Estimated by a model fitted to DFT

{"compound": "wurtzite GaN", "system": "lanthanum atom occupying a gallium site beside an aluminum atom occupying a gallium site", "method": "ML-HSE06", "pair binding energy at total charge 0 [eV]": 0.07}
{"compound": "monoclinic HfO2", "system": "tungsten at a hafnium site next to a Na_i interstitial", "method": "ML-estimated HSE06", "binding energy of the -3 complex [eV]": 1.2}